Machine-learning estimates, not calculations

Compound; Method; Remark; Work of separation [J/m²]
Im-3m W(100) on Fm-3m BaF2(110); surrogate r²SCAN+rVV10; this method failed a lab check: work of separation; 0.98
Pmn21 TaIrTe4(001) on Fm-3m Ni(100); surrogate r²SCAN+rVV10; -; 1.75